| Crystal | Space group | Case | Theory | Result |
|---|---|---|---|---|
| rhombohedral Pd₂AgB | R3m, no. 160 | - | ML-r²SCAN | ε_2 at 2 eV excluding the intraband (Drude) term 14.3 |
| NaPrAl2Te3Se2 | Cc | - | ML-r2SCAN+rVV10 | Young's modulus E 36.8 GPa |
| CoPd2In3 | P-3m1 | - | ML-r²SCAN | longitudinal acoustic velocity 4.25 km/s |
| monoclinic MnV₃Ga₃Rh₈ | C2/m, no. 12 | - | ML-r²SCAN | α_s (opaque sample) 39.8 % |
| trigonal Zn₃MnSn₂O₉ | P-3m1, no. 164 | - | ML-r2SCAN+U | max. atomic-sphere spin moment m_s 2.59 μB |
| monoclinic Cs₂PbCd₂Te₄ | C2/m, no. 12 | - | ML-r2SCAN+rVV10 shifted to the HSE06 gap | RI (long-wavelength limit) 2.66 |
| hexagonal YInO₃ | P6₃/mmc, no. 194 | - | ML-r2SCAN shifted to the HSE06 gap | α at 589 nm (direct transitions only) 0.0 per μm |
| RuCuSb2 | P-3m1 | - | ML-r²SCAN | Poisson's ratio 0.334 |
| trigonal KGd₂AsSe₂ | P-3m1, no. 164 | - | ML-r2SCAN+rVV10 | cell volume per atom 27.8 A^3/atom |
| TlGa9GeF27 | P1 | at 300 K | ML-r²SCAN | 50% thermal conductivity accumulation frequency 39.9 1/cm |
| monoclinic In₂HgTe₂Se₂S | C2, no. 5 | - | ML-r2SCAN+rVV10 | Young's modulus E 32.0 GPa |
| orthorhombic Cu₈Ag₄Sb₁₆Ir₉Rh₃ | Amm2, no. 38 | - | ML-r²SCAN | density of states at the Fermi level with spin-orbit coupling 0.326 per eV per atom |